Estimates for ideal, clean interfaces

{"formula": "rhombohedral KNdS₂(101̄4)/cubic MgSe₂(110)", "xc": "ML-r2SCAN+rVV10", "work of separation [J/m²]": 0.6}
{"formula": "tetragonal Nb₅Ge₃(211)/trigonal Hf₂N₂S(011̄1)", "xc": "ML-r2SCAN+rVV10", "remark": "this method failed a lab check: work of separation", "work of separation [J/m²]": 1.9}
{"formula": "oP₁₀-CrB₄(100)/tetragonal TaRu(110)", "xc": "ML-r2SCAN+rVV10", "work of separation [J/m²]": 6.3}
{"formula": "hexagonal TiB₂(101̄2)/tetragonal GeO₂(110)", "xc": "ML-r2SCAN+rVV10", "remark": "this method failed a lab check: work of separation", "work of separation [J/m²]": 3.82}
{"formula": "rhombohedral Ni₃Se₂(101̄1)/cubic Co₂MnSi(110)", "xc": "ML-r2SCAN+rVV10", "work of separation [J/m²]": 2.04}
{"formula": "orthorhombic BaAg₂(011)/rhombohedral LaCuO₂(011̄2)", "xc": "ML-r2SCAN+rVV10", "remark": "this method failed a lab check: work of separation", "work of separation [J/m²]": 0.81}
{"formula": "cubic La(100)/cubic CeO₂(110)", "xc": "ML-r2SCAN+rVV10", "remark": "this method failed a lab check: work of separation", "work of separation [J/m²]": 2.66}
{"formula": "I41md TaP(103) on Pm-3n Mo3Ga(100)", "xc": "ML-r2SCAN+rVV10", "work of separation [J/m²]": 3.19}